Machine-learning estimates, not calculations

the hexagonal Nb4AlC3(0001)/rhombohedral CrBr3(0001) interface was studied in surrogate r²SCAN+rVV10 (remark: this method failed a lab check: work of separation), where its work of separation W_sep equals 0.74 J m-2.
V(110) on Ti-ended Ti3SiC2(0001) (312 MAX structure) was studied in surrogate r²SCAN+rVV10 (remark: this method has passed no lab check, and failed one on pairs that react), where its work of separation W_sep equals 4.43 J m-2.
the orthorhombic NdGaO3(001)/tetragonal Ba4Sb2O(001) interface was studied in surrogate r²SCAN+rVV10, where its work of separation W_sep equals 0.94 J m-2.
the orthorhombic PdSi(011)/orthorhombic Gd3GaO6(110) interface was studied in surrogate r²SCAN+rVV10 (remark: this method failed a lab check: work of separation), where its work of separation W_sep equals 1.47 J m-2.
TiSi-terminated Mn5Si3-type Ti5Si3(10−11) covered by Fe(110) was studied in surrogate r²SCAN+rVV10 (remark: this method has passed no lab check, and failed one on pairs that react), where its work of separation W_sep equals 3.69 J m-2.
Within surrogate r²SCAN+rVV10, Fm-3m Ir(111) on Fd-3m ScNi2(110) is found to have a work of separation W_sep of 4.97 J m-2.
Within surrogate r²SCAN+rVV10, andalusite-type Al2SiO5(101) covered by W(110) (remark: this method failed a lab check: a work of adhesion's change between two substrates) is found to have a work of separation W_sep of 1.42 J m-2.
olivine-type BeAl2O4(101) covered by Cr(110) was studied in surrogate r²SCAN+rVV10 (remark: this method failed a lab check: a work of adhesion's change between two substrates), where its work of separation W_sep equals 1.57 J m-2.
the B2 HoRh(110)/hexagonal NdGa2(10-11) interface was studied in surrogate r²SCAN+rVV10, where its work of separation W_sep equals 2.45 J m-2.
Within surrogate r²SCAN+rVV10, the AlB2-type YSi2(11-20)/rhombohedral KDyS2(0001) interface (remark: this method failed a lab check: work of separation) is found to have a work of separation W_sep of 0.36 J m-2.
Within surrogate r²SCAN+rVV10, Fd-3m Bi2Ru2O7(100) on P42/mnm IrO2(110) is found to have a work of separation W_sep of 1.84 J m-2.
the cubic TiRu(110)/A15 Nb3Te(110) interface was studied in surrogate r²SCAN+rVV10, where its work of separation W_sep equals 4.82 J m-2.
Pm-3m LaSn3(100) on Fd-3m ScNi2(100) was studied in surrogate r²SCAN+rVV10, where its work of separation W_sep equals 3.26 J m-2.
Within surrogate r²SCAN+rVV10, the orthorhombic PtSi(101)/fcc Pd(100) interface is found to have a work of separation W_sep of 3.66 J m-2.
Within surrogate r²SCAN+rVV10, the monoclinic TaSe3(001)/cubic LaPt2(110) interface is found to have a work of separation W_sep of 1.67 J m-2.
Within surrogate r²SCAN+rVV10, the CaCu5-type YCo5(10-10)/cubic PbTiO3(100) interface (remark: this method failed a lab check: work of separation) is found to have a work of separation W_sep of 2.37 J m-2.
Within surrogate r²SCAN+rVV10, P-3m1 CaZn2As2(0001) on I4/mcm RbN3(100) is found to have a work of separation W_sep of 0.5 J m-2.
Within surrogate r²SCAN+rVV10, the cubic LuPd(110)/cubic CdSe(110) interface (remark: this method failed a lab check: work of separation) is found to have a work of separation W_sep of 1.67 J m-2.
the α-Pt2Si(101)/fergusonite NdNbO4(010) interface was studied in surrogate r²SCAN+rVV10 (remark: this method failed a lab check: work of separation), where its work of separation W_sep equals 0.75 J m-2.
Within surrogate r²SCAN+rVV10, I4/mmm La2BiO2(101) on Fddd Sc2S3(001) (remark: this method failed a lab check: work of separation) is found to have a work of separation W_sep of 0.99 J m-2.
Within surrogate r²SCAN+rVV10, rock salt-type NbN(110) covered by Cu(001) (remark: this method has passed no lab check, and failed one on pairs that react) is found to have a work of separation W_sep of 2.97 J m-2.
Within surrogate r²SCAN+rVV10, the ZrSi2-type HfGe2(021)/fcc Ag(111) interface is found to have a work of separation W_sep of 1.8 J m-2.
the tetragonal TaAs(101)/cubic CsF(100) interface was studied in surrogate r²SCAN+rVV10 (remark: this method failed a lab check: work of separation), where its work of separation W_sep equals 0.23 J m-2.
the C15 YPt2(111)/hexagonal NbSi2(0001) interface was studied in surrogate r²SCAN+rVV10, where its work of separation W_sep equals 3.85 J m-2.